Within ML-r²SCANh, the V_O (q = 0) defect in Al4O11PbSr3 (space group P2_1/c) (O-rich) is found to have a formation energy E_f of 2.74 eV.
The V_O (q = 0) defect in Br2Ca2O (space group Ibam) (O-rich) was studied in ML-r2SCAN, where its formation energy E_f equals 6.25 eV.
Within ML-r2SCAN, a neutral N vacancy in GdFeN2 (space group P2/m) (N-rich) is found to have a formation energy E_f of 1.71 eV.
The V_O (q = 0) defect in Ca3CoO6Rh (space group R-3c) (O-rich) was studied in ML-r2SCAN, where its formation energy E_f equals 3.37 eV.